Values estimated by a neural network for possibly hypothetical materials:

Fr2Ho3Sn3Au5 [P-1]; ML-r²SCAN (remark: without LO-TO splitting); highest Γ-point phonon frequency 163 cm⁻¹
Sr₃CoTi₂O₉ [#164]; ML-r2SCAN+U (remark: without LO-TO splitting); highest Γ-point phonon frequency 815 cm⁻¹